1. KMnHP3O10 [C2/c]: ML-r2SCAN+U CBM effective mass 1.89 m0
2. tetragonal Zr2Ni(101)/half-Heusler LiAlGe(110) contact: ML-r2SCAN+rVV10 with HSE06 band edges (remark: this method failed a lab check) n-type SBH 0.25 eV
3. RbAsS3 [Immm]: ML-r2SCAN+rVV10 predicted VBM–CBM gap 1.51 eV
4. TiCr2/diamond(111): ML-r2SCAN with HSE06 band edges (remark: this method failed a lab check) n-type SBH 3.99 eV
5. non-crystalline TeNbLaOx (Te:Nb:La = 55:37:8): ML-r2SCAN+rVV10 (remark: a learned potential made the glass) Young's modulus 55 GPa
6. PbTeF6 [Fdd2], (010) surface, from the bulk band edges: ML-DFT-HSE06 ionization energy 9.03 eV
7. Sr4ZnSn2Se3Cl8 [Pm]: ML-G0W0 with spin-orbit coupling predicted VBM–CBM gap 2.81 eV
8. ZrCu2Al2 [P4/nmm], (001)-oriented surface: ML-DFT-r2SCAN vacuum work function 4.22 eV